{"compound": "SrZrBe17Mo2Pt", "space_group": "I-4m2", "method": "ML-DFT (r2SCAN)", "plasma frequency [eV]": 2.51}
{"compound": "ordered Sr0.625Ca0.375Te(11-20) surface", "space_group": "R-3m", "system": "from the bulk band edges", "method": "ML-r2SCAN+rVV10", "ionization potential [eV]": 4.62}
{"compound": "Sr2Cd7", "space_group": "P-3m1", "method": "ML-DFT (r2SCAN)", "formation energy [eV per atom]": -0.29}
{"compound": "hexagonal Nb3Te4(10-10) deposited on cubic BaF2(111)", "method": "ML-r2SCAN+rVV10", "remark": "this method failed a lab check", "work of separation [J/m²]": 0.62}
{"compound": "AgMo6Te8", "space_group": "R-3", "system": "(10-11) surface", "method": "ML-RPBE", "adsorption energy of CO by RPBE [eV]": -1.06}
{"compound": "LiInOF2", "space_group": "Pnma", "method": "ML-r2SCAN+rVV10", "mean electron effective mass [electron masses]": 0.46}
{"compound": "amorphous Sb48Ge13Te30Se9", "method": "ML-r2SCAN+rVV10", "remark": "a learned potential made the glass", "density [g/cm³]": 5.81}
{"compound": "ScAlCO", "space_group": "P63mc", "system": "B on C's site", "method": "ML-DD-RSH-CAM", "remark": "further charges may be stable", "transition level above valence band (0/-1) [eV]": 1.01}
{"compound": "amorphous Ni70Zr10B20", "method": "ML-DFT (r2SCAN)", "remark": "a learned potential made the glass", "formation energy [eV/atom]": -0.23}
{"compound": "BiRu in contact with a-ZrO2, with 4.5 interfacial O atoms per nm²", "method": "ML-DFT (r2SCAN)", "remark": "a learned potential made the glass; this method failed a lab check", "effective work function [eV]": 4.80}
{"compound": "glassy germanium-silicon-selenium-sulfur (6 at.% Ge, 7 at.% Si, 64 at.% Se and 23 at.% S)", "method": "ML-r2SCAN+D3", "remark": "a learned potential made the glass", "formation energy [eV/atom]": -0.08}
{"compound": "BaLi2Sc2Cd2Te7", "space_group": "P-1", "method": "ML-hybrid DFT (HSE06)", "predicted band gap [eV]": 1.63}
{"compound": "cubic AuZn(100) deposited on orthorhombic CaZrO3(010)", "method": "ML-r2SCAN+rVV10", "remark": "this method failed a lab check", "work of separation [J/m²]": 1.42}
{"compound": "SiC(110) [F-43m]/monoclinic HfSe3(001) interface, fit 2", "method": "ML-r2SCAN+rVV10 with HSE06 band edges", "valence offset (film less substrate) [eV]": -0.63}
{"compound": "Hf2Au contact on GaN(000-1)", "method": "ML-DFT (r2SCAN)", "interface energy [J/m²]": -0.29}
{"compound": "I4/mmm Ba4Sb2O(001) on C2/c Bi2Se3O10(11-1)", "method": "ML-r2SCAN+rVV10 with HSE06 band edges", "valence offset (film less substrate) [eV]": 3.93}